## AlLa on amorphous ZrO2
ML-r²SCAN results
remark: a learned potential made the glass
unrelaxed W_sep: 3.11 J/m^2

## TiTl gate electrode on a-HfO2
ML-r²SCAN results
remark: a learned potential made the glass
unrelaxed W_sep: 1.47 J/m^2

## GaTa on amorphous HfSiO4
ML-r²SCAN results
remark: a learned potential made the glass
unrelaxed W_sep: 0.60 J/m^2

## Be3Bi gate electrode on a-ZrO2
ML-r²SCAN results
remark: a learned potential made the glass
unrelaxed W_sep: 2.12 J/m^2

## Pb3Bi gate electrode on a-ZrO2
ML-r²SCAN results
remark: a learned potential made the glass
unrelaxed W_sep: 0.24 J/m^2

## In3Sn gate electrode on a-Al2O3
ML-r²SCAN results
remark: a learned potential made the glass
unrelaxed W_sep: 0.42 J/m^2

## Mg3Be gate electrode on a-ZrO2
ML-r²SCAN results
remark: a learned potential made the glass
unrelaxed W_sep: 2.13 J/m^2

## AlLu on amorphous HfO2
ML-r²SCAN results
remark: a learned potential made the glass
unrelaxed W_sep: 3.29 J/m^2

## crystalline HfNb gate electrode on a-SiO2
ML-r²SCAN results
remark: a learned potential made the glass
unrelaxed W_sep: 3.09 J/m^2

## CaCu gate electrode on a-SiO2
ML-r²SCAN results
remark: a learned potential made the glass
unrelaxed W_sep: 2.34 J/m^2

## Mo3Ir gate electrode on a-ZrO2
ML-r²SCAN results
remark: a learned potential made the glass
unrelaxed W_sep: 3.03 J/m^2

## Ag3Au gate electrode on a-Al2O3
ML-r²SCAN results
remark: a learned potential made the glass
unrelaxed W_sep: 0.61 J/m^2

## IrMg gate electrode on a-ZrO2
ML-r²SCAN results
remark: a learned potential made the glass
unrelaxed W_sep: 2.78 J/m^2

## Y3Mo gate electrode on a-HfO2
ML-r²SCAN results
remark: a learned potential made the glass
unrelaxed W_sep: 3.56 J/m^2

## Lu3Ni gate electrode on a-HfSiO4
ML-r²SCAN results
remark: a learned potential made the glass
unrelaxed W_sep: 3.13 J/m^2

## Mo3Ta gate electrode on a-HfSiO4
ML-r²SCAN results
remark: a learned potential made the glass
unrelaxed W_sep: 1.87 J/m^2

## Nb3Pb on amorphous HfO2
ML-r²SCAN results
remark: a learned potential made the glass
unrelaxed W_sep: 1.03 J/m^2

## ReY gate electrode on a-Al2O3
ML-r²SCAN results
remark: a learned potential made the glass
unrelaxed W_sep: 3.01 J/m^2

## Nb3Ti gate electrode on a-HfSiO4, interfacial oxygen 7 nm⁻²
ML-r²SCAN results
remark: a learned potential made the glass
unrelaxed W_sep: 1.75 J/m^2

## Pt3Y on amorphous ZrO2
ML-r²SCAN results
remark: a learned potential made the glass
unrelaxed W_sep: 2.55 J/m^2

## AlCo gate electrode on a-HfSiO4
ML-r²SCAN results
remark: a learned potential made the glass
unrelaxed W_sep: 1.24 J/m^2

## La3Ir on amorphous HfO2
ML-r²SCAN results
remark: a learned potential made the glass
unrelaxed W_sep: 2.89 J/m^2

## largely disordered BeZn gate electrode on a-ZrO2
ML-r²SCAN results
remark: a learned potential made the glass
unrelaxed W_sep: 2.63 J/m^2

## InMn gate electrode on a-SiO2
ML-r²SCAN results
remark: a learned potential made the glass
unrelaxed W_sep: 0.04 J/m^2